ML estimates for known or invented materials (not simulated directly).

compound	functional	remark	CBO (La0.8Al0.2O1.29N0.14 relative to SiGe3) [eV]
amorphous La0.8Al0.2O1.29N0.14 on SiGe3	ML-r²SCAN with hybrid band edges	a learned potential made the glass; this method failed a lab check	2.16